To the reader: each result here is what a machine-learned model estimates the named functional would give, not a calculation or measurement. Some random noise has been added.

Next is one S atom in place of a host Ge atom as a nearest neighbour of the Ca_Si substitutional defect in SiGe, ordered as zinc blende (the real alloy is random), where estimated HSE06 puts the neutral binding energy (referenced to the two isolated neutral defects, positive if pairing is favoured) at about 3.0 eV.
In the case of one Fe atom in an interstitial position trapped by a vacancy with two C on neighbouring lattice sites in Si, the interstitial binding energy (relative to the existing neutral cluster and a distant neutral interstitial, positive if bound) from estimated HSE06 is about 3.4 eV.
Our estimated HSE06 estimate of the trap binding energy (last interstitial only, all species neutral, positive if trapped) for W at an interstitial site bound to the vacancy-dopant cluster Te2V in Ge (Fd-3m) is 2.39 eV.
The table lists the estimated HSE06 neutral complex binding energy for the nearest-neighbour pair of Ni substituting for Si and interstitial Ru in Si (Fd-3m) as 1.5 eV.
For the pairwise binding energy for SiGe, ordered as zinc blende (the real alloy is random) containing Pt at a site normally held by Ge and a single Al interstitial as nearest neighbours (remark: all defects neutral), the estimated HSE06 value is 2.2 eV.
The estimated HSE06 prediction for the neutral binding energy (referenced to the two isolated neutral defects, positive if pairing is favoured) of a defect pair in SiGe, ordered as zinc blende (the real alloy is random) with Ta occupying one Si site next to the Ni-on-Si substitution is 1.48 eV.
